These calculated values have been blurred a little, so none is exact

According to approximate HSE, Hf on In's site next to interstitial H in InGaZnO4 (space group P2/m) (an ordered alloy) has a complex binding energy (E$_F$ at the VBM, positive means attraction) of -0.13 eV.
At the approximate HSE level, an Y$_{Zr}$-Y$_{Hf}$ pair in ZrHfO$_4$ (space group #7) (alloy with ordered site occupancy) shows a complex binding energy (Y$_{Hf}^{-}$ + Y$_{Zr}^{-}$ → (Y$_{Hf}$-Y$_{Zr}$)$^{2-}$, positive means attraction) of 0.04 eV.
According to approximate HSE, S$_{O}$ in monoclinic Ga$_2$O$_3$ has an ε(2+/0) − E$_v$ of 1.33 eV.
At the approximate HSE level, a Li$_{i}$-Al$_{Hf}$ pair in monoclinic HfO$_2$ (remark: some electrons of Al_Hf–Li_i(-1) may be the host's own) shows an ε(0/-) − E$_v$ of 5.62 eV.
At the approximate r²SCAN level, N migration by the interstitial mechanism in ZrO2 (space group P21/c) (monoclinic, charge +3) shows a barrier to migration along the (1 0 0) plane of 2.16 eV.
According to approximate HSE, Cu$_{i}$ migration in BN (space group #194) (hexagonal, neutral charge state, unpaired electrons: 1) has a barrier to migration along the (0 0 1) plane of 0.48 eV.
According to approximate HSE, a Si$_{In}$-F$_{O}$ pair in bixbyite In$_2$O$_3$ (space group #206) has a complex binding energy (F$_{O}^{+}$ + Si$_{In}^{+}$ → (F$_{O}$-Si$_{In}$)$^{2+}$, positive means attraction) of 0.36 eV.
At the approximate r²SCAN level, Sb$_{i}$ migration in SiC (space group #216) (3C, 3+ charge state) (remark: r2SCAN's barrier changed by -0.59 eV from the smaller supercell to the larger, so it may not be converged in the cell's size; In r2SCAN a form with the displaced host atom further from the guest, or the host further rearranged, lies up to 0.5 eV below the lowest compact form) shows a three-dimensional migration energy of 3.7 eV.
According to approximate HSE, a Sr$_{La}$-N$_{O}$ pair in rhombohedral AlLaO$_3$ has a complex binding energy (neutral pair from neutral constituents, positive means attraction) of 0.93 eV.
At the approximate HSE level, an O$_{i}$-Zr$_{Y}$ pair in bixbyite Y$_2$O$_3$ shows an ε(-/2-) − E$_v$ of 5.44 eV.
According to approximate HSE, Ca on Al's site next to interstitial H in α-Al2O3 (space group R-3c) has an ε(0/2-) − E$_v$ of 5.69 eV.
At the approximate HSE level, a C$_{i}$-Sn$_{C}$ pair in diamond (C) (remark: Sn_C–C_i(0) may not be converged; Sn_C–C_i(-1) may not be converged) shows an E$_c$ − ε(0/-) of 1.98 eV.